Estimates for ideal, clean interfaces

{"compound": "Na(110) on O-ended PtCoO2(0001) (delafossite structure)", "method": "ML-estimated r²SCAN+rVV10", "remark": "this method has passed no lab check, and failed one on pairs that react", "ideal work of separation (W_sep) [J/m²]": 3.35}
{"compound": "C2/m NbSb2(10-1) on P63/mmc MoSe2(0001)", "method": "ML-estimated r²SCAN+rVV10", "remark": "this method failed a lab check: work of separation", "separation work [J/m²]": 0.32}
{"compound": "bcc W(110) covered by AuSn(10-10)", "method": "ML-estimated r²SCAN+rVV10", "separation work [J/m²]": 2.87}
{"compound": "cubic C(110) covered by NiGe(101)", "method": "ML-estimated r²SCAN+rVV10", "remark": "this method failed a lab check: work of separation", "separation work [J/m²]": 3.81}
{"compound": "BiOI(001) covered by SrZn2As2(10-11)", "method": "ML-estimated r²SCAN+rVV10", "separation work [J/m²]": 0.37}
{"compound": "Cmcm CrB(111) on Pnma Sr2Ge(100)", "method": "ML-estimated r²SCAN+rVV10", "remark": "this method failed a lab check: work of separation", "separation work [J/m²]": 1.52}
{"compound": "TaNi2(001) covered by FeNi(101)", "method": "ML-estimated r²SCAN+rVV10", "separation work [J/m²]": 4.34}
{"compound": "Fd-3m LaRu2(111) on F-43m YPtSb(100)", "method": "ML-estimated r²SCAN+rVV10", "remark": "this method failed a lab check: work of separation", "separation work [J/m²]": 2.21}